These calculated values have been blurred a little, so none is exact

approximate HSE06 gives a single Al atom replacing Si directly beside Mg occupying one Si site in 4H-SiC a binding energy, neutral complex from neutral partners of 0.77 eV.
approximate HSE06 gives C on Si's site next to Sb on Si's site in diamond cubic Si (space group Fd-3m) a pair binding energy (C_Si(0) + Sb_Si(+1) + e⁻ → C_Si–Sb_Si(0)) of 0.13 eV.